Machine-learning estimates for real and hypothetical materials (not calculations):

With ML-DFT-r2SCAN, we obtain for amorphous Si0.67Al0.27Sc0.06O1.835 (remark: a learned potential made the glass) an energy of formation of -2.99 eV/atom.
With ML-DFT-r2SCAN, we obtain for amorphous Al0.41Si0.3La0.29O1.65 (remark: a learned potential made the glass) an energy of formation of -3.27 eV/atom.
Calculations on amorphous Si0.6Y0.3Mg0.1OxNy (N/(N+O) = 0.3) with ML-DFT-r2SCAN (remark: a learned potential made the glass) yield an energy of formation of -2.59 eV/atom.
With ML-r²SCAN+D3, we obtain for amorphous As22S17Sb13Se48 (remark: a learned potential made the glass) an energy of formation of -0.06 eV/atom.